Formula; Symmetry; System; Theory; Remark; Result
ZrNi3(0001) grown on Ag2SiSe3(001) (P21/c); -; -; ML-r²SCAN+rVV10; this method failed a lab check; work of separation 1.8 J/m²
monoclinic AsP9; P21/m, #11; -; ML-HSE06; -; predicted band gap 1.7 eV
PdBi2 on Si(111); -; -; ML-r2SCAN; -; interface energy 0.4 J/m²
rhombohedral actinium magnesium antimonide AcMg3Sb3; R-3, #148; -; ML-r²SCAN+rVV10; -; hole mass 0.5 m_e
monoclinic Y2GeTe4; C2/m, #12; Y on the Ge site (Y_Ge); ML-r²SCAN+rVV10 with HSE06 band edges; further charges may be stable; transition level above valence band (+1/0) 1.2 eV
HfSiO4–crystalline Sc3Hf interface, with 7 interfacial O atoms per nm²; -; -; ML-r2SCAN; "a learned potential made the glass; this method failed a lab check"; effective work function 3.6 eV
tetragonal actinium nickel oxide Ac6Ni7O17; P42/m, #84; -; ML-r²SCAN+U; -; mean electron effective mass 1.5 m_e
orthorhombic gallium telluride Ga3Te5; Pmn21, #31; -; ML-r²SCAN+rVV10; -; formation energy -0.3 eV/atom
HfZrC2; R-3m; (10-17) surface; ML-RPBE; -; adsorption energy of N by RPBE -0.5 eV
amorphous Ge31Si12Sb10Se47; -; -; ML-HSE06; a learned potential made the glass; predicted gap without tail states 1.8 eV
rhombohedral Ca-Cu-Ir-Al compound CaCuIr2Al4; R-3m, #166; -; ML-r2SCAN; -; plasma frequency 4.8 eV
Rh(001) bonded to LaOBr(001); -; -; ML-r²SCAN+rVV10 with HSE06 band edges; -; electron barrier 1.7 eV
rhombohedral ordered MgSe0.2S0.8(11-23); R3m, #160; -; ML-r²SCAN+rVV10; -; surface energy 0.9 J/m2
rhombohedral aluminum vanadium sulfide Al2V4S7; R3m, #160; -; ML-r2SCAN; -; bulk modulus 64 GPa
orthorhombic Fe-Bi compound Fe3Bi2; Ibam, #72; -; ML-r2SCAN; -; predicted band gap 0.0 eV
rhombohedral TlSbS2; R-3m, #166; -; ML-r²SCAN+rVV10; without LO-TO splitting; highest zone-center phonon frequency 246 cm-1